- LaRh4Al (Cmmm), (110) surface: ML-DFT-PBEsol surface energy γ 1.94 J/m2
- Zn2Mg6B (Fm-3m): ML-DFT-r2SCAN estimated VBM–CBM gap 0.00 eV
- CuScGaPSe2 (Imm2): ML-r2SCAN+rVV10 formation enthalpy -0.96 eV per atom
- Bi2CoSnO6 (P21/c), T = 300 K: ML-r2SCAN+U kL (no isotope scattering) 1.88 W/(m·K)